At the ML-r²SCAN with HSE06's shift level, glassy 25.6In2O3-24.8Al2O3-28.6SnO2-21.1SiO2 (mol%) (remark: a learned potential made the glass; this method failed a lab check) shows an estimated Tauc bandgap E_g of 3.21 eV.

At the ML-DFT-r2SCAN level, orthorhombic La2Mn7GaPd34 [Fmm2] shows a formation enthalpy of -0.40 eV atom⁻¹.

At the ML-DFT-r2SCAN level, the (112) surface of orthorhombic MoNiP [Pnma] shows a workfunction of 4.63 eV.

According to ML-RPBE, the (110) surface of LaMgAg2 [Fm-3m] has a N adsorption energy (RPBE) of -1.35 eV.

At the ML-revTPSS level, rhombohedral CaPt3 [R-3m] shows an estimated band-gap energy of 0.00 eV.

At the ML-r²SCAN+rVV10 level, the Pm-3m SrHg(100)/Fd-3m SrPd2(111) interface, lattice match 4 (remark: this method failed a lab check) shows a separation work of 1.91 J/m².

At the ML-DFT-r2SCAN level, the (100) surface of GaMg2Pd [Cmcm] shows a workfunction of 3.90 eV.

According to ML-HSE06 + SOC, In0.5Al0.125Ga0.375P/Al0.1875Ga0.8125As on GaAs(001) (remark: this method failed a lab check) has an E_c(Al0.1875Ga0.8125As) - E_c(In0.5Al0.125Ga0.375P) of -0.12 eV.